These calculated values have been blurred a little, so none is exact

We ran approximate HSE06 on the Be_Ga substitutional defect in the first coordination shell of Be occupying one Ga site in monoclinic Ga2O3 and found that its reaction energy gain for Be_Ga(-1) + Be_Ga(0) → Be_Ga–Be_Ga(-1) is 0.28 eV.
We ran approximate r2SCAN on Ti atom at an interstitial site with charge +2 in wurtzite GaN (unpaired electrons: 2) (remark: If the spin changes on the way, to 0 unpaired electrons, the barrier in r2SCAN could be as low as 1.26 eV; If the spin changes on the way, to 0 unpaired electrons, the barrier in HSE06 could be as low as 1.52 eV) and found that its kinetic barrier to long-range diffusion (within the (0 0 1) plane) is 1.59 eV.
We ran approximate HSE06 on Ga on Cd's site next to P on Te's site in zinc-blende CdTe and found that its binding energy (attraction positive) for Ga_Cd(+1) + P_Te(-1) → Ga_Cd–P_Te(0) is 0.9 eV.
When O at an interstitial site immediately neighbouring one Mg atom in place of a host Si atom in β-Si3N4 is calculated with approximate HSE06 (remark: Mg_Si–O_i(+1) can rearrange into a lower defect; Mg_Si–O_i can rearrange into a lower defect), the binding energy (positive if they attract) (Fermi level at the valence band's top) is 1.49 eV.
We ran approximate HSE06 on C on the S sublattice immediately neighbouring Se substituting for S in molybdenite (MoS2) [P63/mmc] (remark: C_S–Se_S(-2) has its parts in two layers) and found that its binding energy evaluated at the conduction band's bottom is 0.17 eV.
We ran approximate r2SCAN on the Mn interstitial carrying total charge +1 in silicon (unpaired electrons: 4) and found that its kinetic barrier to long-range diffusion (in all three dimensions) is 0.33 eV.
We ran approximate HSE06 on Si on Hf's site next to a vacancy of O in hafnon, HfSiO4 and found that its defect-pair binding energy for Si_Hf(-2) + v_O(0) → Si_Hf–v_O(-2) is 1.07 eV.
We ran approximate HSE06 on a missing germanium atom beside arsenic substituting for silicon in zinc-blende SiGe [F-43m] (an ordered alloy) (remark: As_Si–v_Ge(0) can rearrange into a lower defect; v_Ge(-1) can rearrange into a lower defect) and found that its binding energy (positive if they attract) (As_Si(+1) + v_Ge(-1) → As_Si–v_Ge(0)) is 1.62 eV.
We ran approximate HSE06 on substitutional N on the Se site and Mo at a site normally held by W side by side in bulk 2H-WSe2 and found that its binding energy evaluated at the valence band's top is 0.11 eV.
We ran approximate r2SCAN on interstitial Cl diffusion in WS2 [P63/mmc] (bulk 2H, charge +1) and found that its migration barrier (within the (0 0 1) plane) is 0.04 eV.
We ran approximate HSE06 on niobium at a hafnium site paired with a N_i interstitial in monoclinic HfO2 [P21/c] (remark: Nb_Hf–N_i(-3) can rearrange into a lower defect; Nb_Hf–N_i can rearrange into a lower defect) and found that its -3/-4 charge-state transition energy above the VBM is 4.84 eV.
We ran approximate HSE06 on C on Ge's site next to interstitial H in germanium (remark: at or just beyond a band edge in HSE06) and found that its +1/0 charge-state transition energy above the VBM is 0.1 eV.
When F on O's site next to Sn on Si's site in alpha-quartz SiO2 [P3221] is calculated with approximate HSE06, the energy lowering upon pairing, F_O(+1) + Sn_Si(0) → F_O–Sn_Si(+1) is 0.15 eV.
We ran approximate HSE06 on the 1NN complex of C on the B sublattice with the Mg-on-B substitution in bulk hexagonal BN (remark: C_B–Mg_B(-2) has rearranged away from the named sites) and found that its 0/-2 ionization level above the VBM is 4.74 eV.
When the Mg_Ga-V_P complex in zinc-blende GaP [F-43m] is calculated with approximate HSE06 (remark: v_P can rearrange into a lower defect), the defect-pair binding energy for Mg_Ga(-1) + v_P(0) → Mg_Ga–v_P(-1) is 1.37 eV.
When the Si_Al-Si_Al pair in rhombohedral LaAlO3 is calculated with approximate HSE06, the binding energy, neutral complex from neutral partners is -0.22 eV.
When N on O's site next to Zr on La's site in hexagonal La2O3 [P-3m1] is calculated with approximate HSE06, the transition level above valence band (0/-2) is 4.74 eV.
When sulfur substituting for carbon beside magnesium replacing a silicon atom in 4H-SiC [P63mc] is calculated with approximate HSE06, the association energy for Mg_Si(-2) + S_C(+2) → Mg_Si–S_C(0) is 2.65 eV.
When aluminum on the scandium site next to fluorine on the oxygen site in bixbyite Sc2O3 is calculated with approximate HSE06, the Fermi-level-dependent binding energy at mid-gap is 0.23 eV.
When interstitially diffusing Cl in the +1 charge state in In2O3 (bixbyite) is calculated with approximate r2SCAN, the diffusion barrier (in all three dimensions) is 1.38 eV.
When the Ca_Al substitutional defect with one N atom in place of a host O atom as its nearest neighbour in corundum (Al2O3) is calculated with approximate HSE06 (remark: Ca_Al–N_O(+5) may not be converged; Ca_Al–N_O(+4) can rearrange into a lower defect; Ca_Al–N_O(+4) may not be converged; the host may rearrange around Ca_Al–N_O(+4)), the transition level for +5/+4 relative to the VBM is 0.36 eV.
We ran approximate HSE06 on Mg replacing a Zr atom next to N in place of one O atom in m-ZrO2 and found that its reaction energy gain for Mg_Zr(-2) + N_O(+2) → Mg_Zr–N_O(0) is 1.65 eV.
When substitutional C on the O site in the first coordination shell of one F atom in place of a host O atom in HfZrO4 [Pc] (an ordered alloy) is calculated with approximate HSE06 (remark: the host may rearrange around C_O–F_O(+5)), the +5/+3 charge-state transition energy above the VBM is 2.56 eV.
We ran approximate HSE06 on vacancy-mediated Sc_Y (V_Y partner) in the -3 charge state in rhombohedral YOF and found that its activation energy for migration (within the (0 0 1) plane) is 2.76 eV.
We ran approximate HSE06 on a vacancy on the O sublattice and Ta on the Sn sublattice on neighbouring sites in rutile SnO2 and found that its charge-conserving binding energy for Ta_Sn(+1) + v_O(0) → Ta_Sn–v_O(+1) is -0.67 eV.
When Al on the Ge site paired with Si substituting for Ge in α-quartz GeO2 [P3121] is calculated with approximate HSE06, the charge transition level (0/-1) below the conduction band minimum is 3.47 eV.
When a complex of Be in place of one Ga atom and Sn substituting for Ga in cubic GaAs is calculated with approximate HSE06, the binding energy (positive if they attract) (Be_Ga(-1) + Sn_Ga(+1) → Be_Ga–Sn_Ga(0)) is 0.02 eV.
We ran approximate r2SCAN on interstitial Al atoms carrying total charge +1 in GaSb [F-43m] (zinc-blende) and found that its kinetic barrier to long-range diffusion (in all three dimensions) is 1.78 eV.
We ran approximate HSE06 on the F_i-F_i complex in fluorite CaF2 and found that its reaction energy gain for F_i(0) + F_i(0) → F_i–F_i(0) is 0.09 eV.
When O migration by the vacancy mechanism in C [Fd-3m] (diamond-cubic, on C's site, paired with a vacancy of C, charge -1, unpaired electrons: 3) is calculated with approximate r2SCAN (remark: The lowest form's or the saddle's largest moves, in the smaller cell and then in HSE06, add up to over 0.8 Å, so HSE06's value is less sure; If the spin changes on the way, to 1 unpaired electrons, the barrier in r2SCAN could be as low as 4.81 eV; If the spin changes on the way, to 1 unpaired electrons, the barrier in HSE06 could be as low as 5.16 eV), the migration energy (in all three dimensions) is 4.89 eV.
When a single Ga atom replacing Zn directly beside a vacancy left by a missing Zn atom in wurtzite ZnO is calculated with approximate HSE06, the binding energy (positive if they attract) (Ga_Zn(+1) + v_Zn(0) → Ga_Zn–v_Zn(+1)) is 0.43 eV.
When the +5 state of mobile interstitial Ta in TiO2 (anatase) is calculated with approximate r2SCAN (remark: In r2SCAN a form with the displaced host atom further from the guest, or the host further rearranged, lies up to 0.3 eV below the lowest compact form), the diffusion barrier (in all three dimensions) is 2.64 eV.